Machine-learning estimates, not calculations

At the estimated HSE06 hybrid DFT level, Ge incorporated on the Sn sublattice paired with Re incorporated on the Sn sublattice in α-tin monoxide (space group P4/nmm) shows an association energy ((Ge_Sn–Re_Sn)^{+2} formed from Ge_Sn^{0} + Re_Sn^{+2}, > 0 is attractive) of 0.03 eV.

According to estimated HSE06 hybrid DFT, Cd on Ga's site next to Cl on O's site in β-Ga2O3 (space group C2/m) has an association energy ((Cd_Ga–Cl_O)^{0} formed from Cd_Ga^{-1} + Cl_O^{+1}, > 0 is attractive) of 0.7 eV.

At the ML-HSE06 hybrid DFT level, the complex formed by an Ag dopant on a Hf site and a Lu dopant on a Hf site (Ag_Hf–Lu_Hf) in monoclinic hafnium oxide (space group P21/c) shows an association energy ((Ag_Hf–Lu_Hf)^{-4} formed from Ag_Hf^{-3} + Lu_Hf^{-1}, > 0 is attractive) of -0.49 eV.

At the estimated HSE06 hybrid DFT level, the complex formed by a La dopant on a Ge site and a Zr dopant on a Ge site (La_Ge–Zr_Ge) in rutile germanium dioxide (space group P42/mnm) shows an association energy (Fermi level in the middle of the gap, > 0 is attractive) of 0.12 eV.

At the surrogate HSE06 hybrid DFT level, N on Ge's site next to Te on Ge's site in diamond-cubic Ge (space group Fd-3m) shows an association energy ((N_Ge–Te_Ge)^{+1} formed from N_Ge^{-1} + Te_Ge^{+2}, > 0 is attractive) of 1.77 eV.

At the ML-estimated HSE06 hybrid DFT level, K on Ge's site next to Sn on Ge's site in zinc-blende SiGe (space group F-43m) (an ordered alloy) shows an association energy ((K_Ge–Sn_Ge)^{+1} formed from K_Ge^{+1} + Sn_Ge^{0}, > 0 is attractive) of 0.22 eV.

At the ML-estimated HSE06 hybrid DFT level, Ru on Si's site next to S on C's site in 4H-SiC (space group P63mc) shows an association energy (neutral defects, > 0 is attractive) of 2.55 eV.

At the ML-predicted HSE06 hybrid DFT level, the complex formed by a vacant Zr site and Cr at an interstitial site (Va_Zr–Cr_i) in monoclinic HfZrO4 (HZO) (space group Pc) (ordered alloy structure) (remark: shallow levels aren't counted) shows a (0/−1) thermodynamic transition level above the valence band edge of 1.93 eV.

According to estimated HSE06 hybrid DFT, the complex formed by an Ag dopant on a Si site and a La dopant on a Hf site (Ag_Si–La_Hf) in tetragonal HfSiO4 (hafnium silicate) (space group I41/amd) (remark: shallow levels aren't counted) has a (+1/0) thermodynamic transition level below the conduction band edge of 6.87 eV.

According to surrogate HSE06 hybrid DFT, the complex formed by a substitutional F dopant and a substitutional P dopant (F_C–P_C) in diamond (carbon) has an association energy (neutral defects, > 0 is attractive) of 4.84 eV.

At the ML-HSE06 hybrid DFT level, the complex formed by Cl at an interstitial site and Mn at an interstitial site (Cl_i–Mn_i) in diamond cubic silicon (space group Fd-3m) shows an association energy (Fermi level in the middle of the gap, > 0 is attractive) of 0.6 eV.

According to surrogate HSE06 hybrid DFT, the complex formed by a C dopant on a Se site and a Zn dopant on a W site (C_Se–Zn_W) in 2H-tungsten diselenide (space group P63/mmc) (remark: shallow levels aren't counted) has a (−1/−2) thermodynamic transition level above the valence band edge of 0.79 eV.

At the surrogate HSE06 hybrid DFT level, the complex formed by a La dopant on an In site and a Sc dopant on an In site (La_In–Sc_In) in bixbyite indium oxide (remark: shallow levels aren't counted) shows a (+1/0) thermodynamic transition level above the valence band edge of 0.51 eV.

According to estimated HSE06 hybrid DFT, Si on N's site next to Y on Si's site in beta-Si3N4 (space group P63/m) has an association energy ((Si_N–Y_Si)^{+2} formed from Si_N^{+2} + Y_Si^{0}, > 0 is attractive) of 3.58 eV.

According to ML-estimated HSE06 hybrid DFT, the complex formed by an Ag dopant on a Ga site and a Be dopant on a Ga site (Ag_Ga–Be_Ga) in hexagonal gallium nitride has an association energy ((Ag_Ga–Be_Ga)^{-3} formed from Ag_Ga^{-2} + Be_Ga^{-1}, > 0 is attractive) of -0.74 eV.

According to ML-estimated HSE06 hybrid DFT, the complex formed by a La dopant on a Ga site and a Mn dopant on a Ga site (La_Ga–Mn_Ga) in zinc blende gallium arsenide (space group F-43m) (remark: shallow levels aren't counted) has a (+1/0) thermodynamic transition level below the conduction band edge of 1.24 eV.

According to ML-predicted HSE06 hybrid DFT, Mg on Al's site next to W on Al's site in theta-Al2O3 (space group C2/m) has an association energy ((Mg_Al–W_Al)^{-1} formed from Mg_Al^{-1} + W_Al^{0}, > 0 is attractive) of 0.07 eV.

At the ML-HSE06 hybrid DFT level, the complex formed by an Al dopant on a Ti site and a Lu dopant on a Ti site (Al_Ti–Lu_Ti) in rutile titanium dioxide (remark: shallow levels aren't counted) shows a (0/−2) thermodynamic transition level above the valence band edge of 0.69 eV.

According to ML-HSE06 hybrid DFT, the complex formed by a Mg dopant on a Si site and Cr at an interstitial site (Mg_Si–Cr_i) in α-quartz silica (space group P3221) has an association energy ((Mg_Si–Cr_i)^{+1} formed from Mg_Si^{-1} + Cr_i^{+2}, > 0 is attractive) of 4.29 eV.

At the ML-HSE06 hybrid DFT level, the complex formed by an As dopant on a N site and a Mg dopant on a B site (As_N–Mg_B) in hexagonal boron nitride shows an association energy ((As_N–Mg_B)^{0} formed from As_N^{0} + Mg_B^{0}, > 0 is attractive) of 1.8 eV.

According to ML-predicted HSE06 hybrid DFT, the complex formed by a Ge dopant on an Al site and a Mn dopant on an Al site (Ge_Al–Mn_Al) in w-aluminum nitride (remark: shallow levels aren't counted) has a (+1/0) thermodynamic transition level above the valence band edge of 1.75 eV.

At the ML-predicted HSE06 hybrid DFT level, Mg on Zr's site next to interstitial Co in monoclinic ZrO2 (space group P21/c) shows an association energy ((Mg_Zr–Co_i)^{-2} formed from Mg_Zr^{-2} + Co_i^{0}, > 0 is attractive) of 0.63 eV.

According to ML-estimated HSE06 hybrid DFT, Si on Se's site next to Si on Zn's site in zinc-blende ZnSe (space group F-43m) (remark: shallow levels aren't counted) has a (+1/0) thermodynamic transition level above the valence band edge of 0.69 eV.

At the estimated HSE06 hybrid DFT level, Mn interstitial migration in orthorhombic disilicon dinitride oxide (q = 0) shows a migration barrier of 0.41 eV.

According to surrogate HSE06 hybrid DFT, La interstitial migration in zinc blende boron arsenide (q = +1) has a migration barrier of 2.05 eV.

At the ML-estimated r2SCAN meta-GGA level, W interstitial migration in tetragonal strontium titanate (q = +4) shows a migration barrier of 2.95 eV.

According to surrogate HSE06 hybrid DFT, the complex formed by a Li dopant on a Sn site and a Si dopant on a Sn site (Li_Sn–Si_Sn) in rutile tin dioxide has an association energy (Fermi level at the valence band maximum, > 0 is attractive) of 0.95 eV.

At the ML-HSE06 hybrid DFT level, the complex formed by Cr at an interstitial site and H at an interstitial site (Cr_i–H_i) in wurtzite zinc oxide (space group P63mc) shows an association energy ((Cr_i–H_i)^{+2} formed from Cr_i^{+1} + H_i^{+1}, > 0 is attractive) of -0.26 eV.

According to estimated HSE06 hybrid DFT, Na on Ga's site next to Si on Ga's site in CuAu-I ordered InGaAs2 (space group P-4m2) (an ordered alloy) (remark: shallow levels aren't counted) has a (0/−1) thermodynamic transition level above the valence band edge of 0.02 eV.

According to estimated HSE06 hybrid DFT, the complex formed by a vacant In site and vanadium at an interstitial site in monoclinic InGaZnO4 (IGZO) (space group P2/m) (ordered alloy structure) has an association energy ((Va_In–vanadium_i)^{-1} formed from Va_In^{-3} + vanadium_i^{+2}, > 0 is attractive) of 4.54 eV.

At the surrogate HSE06 hybrid DFT level, La interstitial migration in zinc blende gallium phosphide (q = +3) shows a migration barrier of 1.47 eV.

According to ML-estimated HSE06 hybrid DFT, the complex formed by an O dopant on a F site and a Sn dopant on a Ca site (O_F–Sn_Ca) in alpha-calcium fluoride has an association energy ((O_F–Sn_Ca)^{+3} formed from O_F^{+1} + Sn_Ca^{+2}, > 0 is attractive) of -0.58 eV.